Machine-learning estimates, not calculations

Within ML-estimated r²SCAN+rVV10, MgO2H2 (0001) (P-3m1) grown on GeTe (111) (Fm-3m) is found to have an interfacial work of separation of 0.24 J/m^2.

Within ML-estimated r²SCAN+rVV10, NbGa3 (001) (I4/mmm) grown on SrAl4O7 (110) (C2/c) (remark: this method failed a lab check: work of separation) is found to have an interfacial work of separation of 1.41 J/m^2.

Within ML-estimated r²SCAN+rVV10, YCo5 (0001) (P6/mmm) grown on InP (111)A (F-43m) (remark: this method failed a lab check: work of separation) is found to have an interfacial work of separation of 2.82 J/m^2.

Within ML-estimated r²SCAN+rVV10, CoGa (110) (Pm-3m) grown on CaTiO3 (001) (Pnma) (remark: this method failed a lab check: work of separation) is found to have an interfacial work of separation of 0.91 J/m^2.

Zr5Te6 (10-10) (P-3m1) grown on W2C (101) (Pbcn) was studied in ML-estimated r²SCAN+rVV10, where its interfacial work of separation equals 2.78 J/m^2.

Within ML-estimated r²SCAN+rVV10, NiSb2 (101) (Pnnm) grown on LaOBr (001) (P4/nmm) (remark: this method failed a lab check: work of separation) is found to have an interfacial work of separation of 0.23 J/m^2.

TaN (10-11) (P-62m) grown on Ta (110) (Im-3m) was studied in ML-estimated r²SCAN+rVV10, where its interfacial work of separation equals 4.42 J/m^2.

Within ML-estimated r²SCAN+rVV10, P63/mcm Nb5N6(0001) on Fm-3m Cu(100) is found to have an interfacial work of separation of 2.2 J/m^2.

Within ML-estimated r²SCAN+rVV10, YSi2 (11-20) (P6/mmm) grown on HfSi (210) (Pnma) is found to have an interfacial work of separation of 1.78 J/m^2.

Ca2Ta2O7 (100) (Fd-3m) grown on BaSe (100) (Fm-3m) was studied in ML-estimated r²SCAN+rVV10, where its interfacial work of separation equals 0.68 J/m^2.

Within ML-estimated r²SCAN+rVV10, YSi (010) (Cmcm) grown on CuAl (001) (C2/m) is found to have an interfacial work of separation of 2.63 J/m^2.

Pm-3m PbTiO3(110) on Fd-3m Si(100) was studied in ML-estimated r²SCAN+rVV10, where its interfacial work of separation equals 2.09 J/m^2.

Within ML-estimated r²SCAN+rVV10, Fm-3m ThN(100) on Pm-3m YAg(110) is found to have an interfacial work of separation of 1.62 J/m^2.

ZrB12 (100) (Fm-3m) grown on ZrRu (100) (Pm-3m) was studied in ML-estimated r²SCAN+rVV10, where its interfacial work of separation equals 4.3 J/m^2.

Zr2Ni (101) (I4/mcm) grown on ThGe (100) (Fm-3m) was studied in ML-estimated r²SCAN+rVV10, where its interfacial work of separation equals 2.43 J/m^2.

YB4 (001) (P4/mbm) grown on IrSi (011) (Pnma) was studied in ML-estimated r²SCAN+rVV10, where its interfacial work of separation equals 3.05 J/m^2.

AlF3 (01-12) (R-3c) grown on MgSb2O6 (101) (P42/mnm) was studied in ML-estimated r²SCAN+rVV10, where its interfacial work of separation equals 1.68 J/m^2.

WB2 (0001) (P63/mmc) grown on PdCu3 (111) (Pm-3m) was studied in ML-estimated r²SCAN+rVV10, where its interfacial work of separation equals 4.37 J/m^2.

Within ML-estimated r²SCAN+rVV10, TiTc (100) (Pm-3m) grown on CoSi (111) (P213) is found to have an interfacial work of separation of 4.78 J/m^2.

SrRuO3 (010) (Pnma) grown on CoAl2O4 (100) (Fd-3m) was studied in ML-estimated r²SCAN+rVV10 (remark: this method failed a lab check: work of separation), where its interfacial work of separation equals 2.41 J/m^2.

Within ML-estimated r²SCAN+rVV10, AlInP2 (100) (P-4m2) [zincblende (110)] grown on SrTiN2 (001) (P4/nmm) is found to have an interfacial work of separation of 0.87 J/m^2.

CrO2 (110) (P42/mnm) grown on SrMg (110) (Pm-3m) was studied in ML-estimated r²SCAN+rVV10, where its interfacial work of separation equals 3.05 J/m^2.

Rb2Te (111) (Fm-3m) grown on Ba5Nb4O15 (0001) (P-3m1) was studied in ML-estimated r²SCAN+rVV10, where its interfacial work of separation equals 0.79 J/m^2.

NbAs (103) (I41md) grown on PtSb (10-10) (P63/mmc) was studied in ML-estimated r²SCAN+rVV10, where its interfacial work of separation equals 1.03 J/m^2.